# Output of a DFT surrogate for materials that may not exist (not first-principles results)

ML-DFT (r2SCAN) run on Sr2BaZn (P4/mmm, tetragonal), neutral vacant Sr site (Va_{Sr}), Sr-rich finished: defect formation energy = 1.3 eV
ML-DFT (r2SCAN) run on EuRu4P12 (Im-3, cubic), neutral vacant Ru site (Va_{Ru}), Ru-rich finished: defect formation energy = 3.6 eV
ML-DFT (r2SCAN) run on WCu12 (Im-3), neutral W vacancy, W-rich finished: defect formation energy = 0.6 eV
ML-DFT (r2SCAN) run on Rh2Ag5Zn (Pbam), neutral Rh vacancy, Rh-rich finished: defect formation energy = 0.6 eV
ML-DFT (r2SCAN) run on Mg2CoTa2O8 (C2/c, monoclinic), neutral vacant O site (Va_{O}), O-rich finished: defect formation energy = 6.1 eV
ML-DFT (r2SCAN) run on ScFe3Te8Ga4 (R-3m, rhombohedral), neutral vacant Te site (Va_{Te}), Te-rich finished: defect formation energy = 2.1 eV
ML-DFT (r2SCAN) run on Na2Li2Mn2P2S (I4mm, tetragonal), neutral vacant Li site (Va_{Li}), Li-rich finished: defect formation energy = 1.6 eV
ML-DFT (r2SCAN) run on IrHf (Cmcm, orthorhombic), neutral vacant Ir site (Va_{Ir}), Ir-rich finished: defect formation energy = 2.6 eV
ML-DFT (r2SCAN) run on Sr2NbWO5N (Pmmm, orthorhombic), neutral vacant O site (Va_{O}), O-rich finished: defect formation energy = 5.8 eV
ML-DFT (r2SCAN) run on Cu2Au4Ge (Cmmm, orthorhombic), neutral vacant Au site (Va_{Au}), Au-rich finished: defect formation energy = 0.4 eV
ML-DFT (r2SCAN) run on Ag2CuAsS4 (Pmn21, orthorhombic), neutral vacant S site (Va_{S}), S-rich finished: defect formation energy = 0.8 eV
ML-DFT (r2SCAN) run on Ti2WO (P63/mmc, hexagonal), neutral vacant O site (Va_{O}), O-rich finished: defect formation energy = 5.6 eV
ML-DFT (r2SCAN) run on NaTaS3 (Cmcm, orthorhombic), neutral vacant Na site (Va_{Na}), Na-rich finished: defect formation energy = 3.0 eV
ML-DFT (r2SCAN) run on Mo4Ta2Ba11 (P-1, triclinic), neutral vacant Ta site (Va_{Ta}), Ta-rich finished: defect formation energy = 1.1 eV
ML-DFT (r2SCAN) run on Ag3Mg2PtO6 (C2/m, monoclinic), neutral vacant O site (Va_{O}), O-rich finished: defect formation energy = 2.2 eV
ML-r2SCAN+rVV10 run on CuAlIr4Te8 (F-43m, cubic), neutral vacant Al site (Va_{Al}), Al-rich finished: defect formation energy = 2.1 eV